Estimated by a model fitted to DFT

Within ML-predicted r²SCAN+rVV10, tetragonal W2B (101) covered by cubic YB12 (111) is found to have a work of separation W_sep of 5.4 J m⁻².
Within ML-predicted r²SCAN+rVV10, cubic ScNiSb (100) covered by cubic ScPt3 (100) (remark: this method failed a lab check: work of separation) is found to have a work of separation W_sep of 3.37 J m⁻².
Within ML-predicted r²SCAN+rVV10, orthorhombic ZrGe2 (021) covered by cubic Fe (110) is found to have a work of separation W_sep of 2.91 J m⁻².
corundum-type Cr2O3 (10-11) covered by monoclinic CoGe (100) was studied in ML-predicted r²SCAN+rVV10 (remark: this method failed a lab check: work of separation), where its work of separation W_sep equals 1.92 J m⁻².
Within ML-predicted r²SCAN+rVV10, Fm-3m NiSi2(110) on Pm-3m Cu3Au(110) is found to have a work of separation W_sep of 2.88 J m⁻².
Within ML-predicted r²SCAN+rVV10, monoclinic TaSb2 (20-1) covered by cubic ScSb (100) is found to have a work of separation W_sep of 0.78 J m⁻².
Within ML-predicted r²SCAN+rVV10, cubic InP (100) covered by face-centered cubic Pt (111) (remark: this method failed a lab check: work of separation) is found to have a work of separation W_sep of 3.42 J m⁻².
Within ML-predicted r²SCAN+rVV10, P-3c1 Mg4Nb2O9(0001) on Pnnm InS(010) is found to have a work of separation W_sep of 0.47 J m⁻².
Within ML-predicted r²SCAN+rVV10, cubic LiZn (110) covered by hexagonal Tm (10-10) is found to have a work of separation W_sep of 1.94 J m⁻².
Fm-3m Ag(100) on Pm-3m VRh3(110) was studied in ML-predicted r²SCAN+rVV10, where its work of separation W_sep equals 2.95 J m⁻².
Within ML-predicted r²SCAN+rVV10, Ibam Ti6Ge5(010) on P63/mmc Zr(10-10) is found to have a work of separation W_sep of 3.6 J m⁻².
Within ML-predicted r²SCAN+rVV10, Fm-3m TaC(100) on Fm-3m LaS(100) is found to have a work of separation W_sep of 1.27 J m⁻².
the interface between Cd (0001) and Fe2P-structured Pd2Si (10−11) was studied in ML-predicted r²SCAN+rVV10 (remark: this method has passed no lab check, and failed one on pairs that react), where its work of separation W_sep equals 1.95 J m⁻².
Within ML-predicted r²SCAN+rVV10, I4/mcm Mo5Ge3(110) on I4/mcm CuAl2(101) is found to have a work of separation W_sep of 3.22 J m⁻².
Within ML-predicted r²SCAN+rVV10, cubic BaMoO3 (100) covered by rhombohedral Zr3O (10-11) is found to have a work of separation W_sep of 3.06 J m⁻².
CaF2-type NiSi2 (111) covered by inverse perovskite Ti3AlN (111) was studied in ML-predicted r²SCAN+rVV10, where its work of separation W_sep equals 3.36 J m⁻².
Within ML-predicted r²SCAN+rVV10, Im-3m Na(111) on Pm-3m ScF3(110) (remark: this method failed a lab check: work of separation) is found to have a work of separation W_sep of 0.57 J m⁻².
Within ML-predicted r²SCAN+rVV10, the interface between Li (110) and rock salt-structured VC (001) (remark: this method has passed no lab check, and failed one on pairs that react) is found to have a work of separation W_sep of 2.02 J m⁻².
C2/m TaTe2(20-1) on Pm-3m ScAl3(111) was studied in ML-predicted r²SCAN+rVV10, where its work of separation W_sep equals 0.84 J m⁻².
Fd-3m YRh2(110) on P6/mmm TaB2(10-11) was studied in ML-predicted r²SCAN+rVV10, where its work of separation W_sep equals 3.62 J m⁻².
Within ML-predicted r²SCAN+rVV10, orthorhombic CaSO4 (010) covered by cubic HfN (100) (remark: this method failed a lab check: work of separation) is found to have a work of separation W_sep of 1.21 J m⁻².
Within ML-predicted r²SCAN+rVV10, cubic HoTl (100) covered by tetragonal W2B (101) is found to have a work of separation W_sep of 3.84 J m⁻².
Within ML-predicted r²SCAN+rVV10, P63/mmc Nd(0001) on Im-3m Cs(110) is found to have a work of separation W_sep of 0.45 J m⁻².
Within ML-predicted r²SCAN+rVV10, the interface between Mg (0001) and tugarinovite-structured WO2 (100) (remark: this method has passed no lab check, and failed one on pairs that react) is found to have a work of separation W_sep of 1.53 J m⁻².
Within ML-predicted r²SCAN+rVV10, C2/m Al2O3(100) on Cmc21 SrBi2Ta2O9(100) is found to have a work of separation W_sep of 0.84 J m⁻².
Within ML-predicted r²SCAN+rVV10, hexagonal Tm (10-11) covered by D019 Ti3Al (10-10) is found to have a work of separation W_sep of 2.98 J m⁻².
Within ML-predicted r²SCAN+rVV10, P213 CoSi(110) on Pm-3m PdCu3(110) is found to have a work of separation W_sep of 3.38 J m⁻².
Within ML-predicted r²SCAN+rVV10, hexagonal MnTe (10-10) covered by tetragonal Bi2O2Se (112) is found to have a work of separation W_sep of 0.46 J m⁻².
Within ML-predicted r²SCAN+rVV10, hexagonal WC (11-20) covered by rhombohedral Ni3C (01-12) is found to have a work of separation W_sep of 4.51 J m⁻².
Within ML-predicted r²SCAN+rVV10, defect chalcopyrite ZnAl2Te4 (100) covered by cubic PbSe (100) is found to have a work of separation W_sep of 0.21 J m⁻².
tetragonal Ba2SnO4 (001) covered by hexagonal MoTe2 (0001) was studied in ML-predicted r²SCAN+rVV10, where its work of separation W_sep equals 0.37 J m⁻².
Within ML-predicted r²SCAN+rVV10, hexagonal PtSb (10-11) covered by cubic VN (100) is found to have a work of separation W_sep of 1.43 J m⁻².